| compound | symmetry | system | method | remark | result |
|---|---|---|---|---|---|
| La₄ErSc₃Ag₈Se₁₆ | P2₁/m | missing Ag atom | ML-r2SCAN with HSE06 band edges | further charges may be stable; 4f levels left out | acceptor ionization energy (−1/0) 0.00 eV |
| Li₂TaTiS₄ | P-6m2 | - | ML-r²SCAN | - | estimated E_gap 0.00 eV |
| amorphous Si63B19Y18 oxide | - | - | ML-r2SCAN with HSE06's shift | a learned potential made the glass; this method failed a lab check | estimated optical band gap (Tauc) 6.73 eV |
| CdInBiTe4 | I-4 | - | ML-HSE06+D3 | - | estimated E_gap 1.38 eV |
| Co₆₈Al₂₃Ta₉ glass | - | - | ML-r²SCAN | a learned potential made the glass | energy of formation ΔE_f -0.08 eV/atom |
| aluminum(100) contact to tin diselenide monolayer | - | - | ML-r2SCAN+rVV10 | - | unrelaxed work of adhesion 5.86 J/m^2 |
| P-62m TaN(10-10) on R-3m KPrO2(10-14) | - | - | ML-r2SCAN+rVV10 | this method failed a lab check | work of separation (WoS) 2.06 J/m^2 |
| Rh2O3(II)-type Ga₂O₃ | - | Mn substituting for Ga, in the growth limit that most favours this defect | ML-r2SCAN with HSE06 band edges | further charges may be stable | formation energy with the Fermi level at midgap 0.45 eV |
| ZnInAsTe | Pmm2 | (1 0 0) surface plane | an ML model of the study of adsorption in HSE06+D4 (starting from r2SCAN+rVV10's structures) | - | adsorption energy E_ads of CO calculated using HSE06 with the D4 dispersion correction -0.33 eV |
| Gd₆Hf₅In₄O₂₅ | P2₁ | calculated at 300 K | ML-r²SCAN | - | lattice contribution to thermal conductivity in the isotopically pure limit 2.34 W/m-K |
| Ba3Ti on amorphous Al2O3 | - | - | ML-r²SCAN | a learned potential made the glass; this method failed a lab check | effective gate work function φ_m,eff 3.27 eV |
| Ru₄ZnSi₃ | P-1 | - | ML-r²SCAN | - | K_0 243 GPa |